Estimated by a model fitted to DFT

Calculations on a nearest-neighbor Sn_Ge–Mn_i pair in Ge with estimated HSE06 yield a pairing energy (positive if bound) for (Sn_Ge–Mn_i)^{••} from Sn_Ge^{×} + Mn_i^{••} of 0.07 eV.
Calculations on a nearest-neighbor P_Zn–Sc_Zn pair in InGaZnO4 in No. 10 (an ordered alloy) with ML-HSE06 yield a pairing energy (positive if bound) for (P_Zn–Sc_Zn)^{••••} from P_Zn^{•••} + Sc_Zn^{•} of -0.69 eV.